Estimates, from a fitted model

Columns: ML-estimated band gap [electron volts]; ML-estimated Young's modulus [gigapascals]; ML-estimated average atomic volume [Å³/atom]
EuCdSiSe4 | 2.42 48.4 26.7
BaAl2Te2S2 | 3.27 45.4 29.6
Tm₀.₅₈CuGa₀.₄₂Se₂ | 1.70 67 22.1
Rb₂SnI₅.₆Br₀.₄ | 1.30 13.2 42.6
VK₇Sb₄ | 0.73 19.8 37.5
Gd₀.₆Ho₀.₄Ni₀.₉₂Sb | 0.18 133 21.1
Sr3GeSb2O8 | 3.41 79 16.18
CrHoNaSO₆ | 3.07 125 11.81
Al₀.₅B₀.₅N | 6.08 442 8.38
BaCu₁.₈₅Ag₀.₁₅GeS₃Se | 2.35 68 22.5
FePSe | 0.29 284 14.65
Ag₃AlF₆ | 3.89 49.3 13.07
In₀.₀₂Mn₀.₉₈O | 3.76 145 11.11
ZnSrSeO | 3.07 78 20.7
Ni2Se0.15Si0.85O4 | 4.05 212 9.90
ReH₉Ag₂ [P6̄2m, #189] | 3.34 36.4 9.56
NaLuN₄O₁₂ | 4.70 29.4 13.15
LiLuEuSe₃ | 2.02 72 24.4
CoO₀.₉Pt₀.₁ [R3̄m, #166] | 1.86 178 10.27
AlTlS₂ | 2.74 40.5 24.1
Cu₁.₉₅CaGe₀.₃₆₂₆Au₀.₀₀₇₄Si₀.₆₄Se₄ | 2.06 56 22.4
Ba₃P₃IO₁₀ | 5.81 66 17.34
C3Au4 | 1.45 72 15.93
Hg₄CdS₅ | 1.17 42.8 25.1